# Surrogate-model predictions for known or invented materials (not calculations)

Task: estimate the ML-r2SCAN result for a (100)-oriented La3AsS3 surface in I4_132.
Answer: ionization potential 4.4 eV

Q: What does ML-r2SCAN give for a (101)-oriented Cs2GeTe2 surface in Ibam?
A: The ionization potential is 3.3 eV.

Q: What does ML-r2SCAN give for a (010)-oriented CsHf2ZrTe2NO11 surface in Imm2?
A: The ionization potential is 5.6 eV.

Q: What does ML-r2SCAN give for a (210)-oriented SrSiN2 surface in Cmce?
A: The ionization potential is 3.8 eV.

Task: estimate the ML-r2SCAN+rVV10 result for a (100)-oriented Li3NbS4 surface in I-43m.
Answer: ionization potential 6.1 eV

Q: What does ML-r2SCAN give for a (110)-oriented phosphorus(V) nitride surface in Pnnm?
A: The ionization potential is 6.9 eV.

Task: estimate the ML-r2SCAN+rVV10 result for a (100)-oriented InSbSe surface in P2_1/m.
Answer: ionization potential 5.2 eV

Task: estimate the ML-r2SCAN result for a (010)-oriented AlSF surface in Pca2_1.
Answer: ionization potential 8.0 eV